Predictions of a model fitted to DFT for materials that may not exist

- Al8TaHf3 [R3m, No. 160]: ML-DFT-r2SCAN plasma energy 3.15 eV
- OsAu2Si6 [Pbam, No. 55]: ML-DFT-r2SCAN plasma energy 2.59 eV